Estimated by a model fitted to DFT

compound; space group; system; method; remark; result
C; Fd-3m; Cl on C's site next to N on C's site; surrogate HSE06; shallow levels aren't counted; (2-/-) CTL above the VBM 5.07 eV
HfO₂; Pca2₁; La(Hf)-Be(Hf) associate; ML-estimated HSE06; shallow levels aren't counted; (0/+) CTL above the VBM 0.75 eV
c-In₂O₃; -; Sr(In)-Ag(In) associate; ML-estimated HSE06; shallow levels aren't counted; (0/+) CTL above the VBM 0.51 eV
3C-SiC; F4̄3m; Feᵢ-Pd(Si) associate; ML-predicted HSE06; shallow levels aren't counted; (-/0) CTL above the VBM 2.02 eV